Approximate values: calculated results with some random noise added.

As for oxygen-vacancy-assisted migration of oxygen-site fluorine in θ-Al₂O₃ (C2/m, +1 charge state) (remark: At the highest saddle the closed shell isn't the lowest electronic state), the highest transition state energy for dopant hopping with approximate DFT-r2SCAN comes out at 3.6 eV.
For the highest transition state energy for dopant hopping of silicon-vacancy-assisted migration of silicon-site tellurium in 4H-SiC (P6₃mc, -2 charge state), approximate DFT-r2SCAN yields 2.9 eV.
Applied to Mg migration by the vacancy mechanism in Ru (P63/mmc, hcp, on Ru's site, paired with a vacancy of Ru), approximate DFT-r2SCAN gives the highest transition state energy for dopant hopping as about 0.9 eV.
For W migration by the vacancy mechanism in Ti (P63/mmc, hcp, on Ti's site, paired with a vacancy of Ti), the highest transition state energy for dopant hopping expected from approximate DFT-r2SCAN is about 1.28 eV.
The approximate DFT-HSE06 data give the highest transition state energy for dopant hopping for oxygen-vacancy-assisted migration of oxygen-site sulfur in polar orthorhombic HfO₂ (Pca2₁, neutral) (remark: At the highest saddle the closed shell isn't the lowest electronic state) as about 1.61 eV.
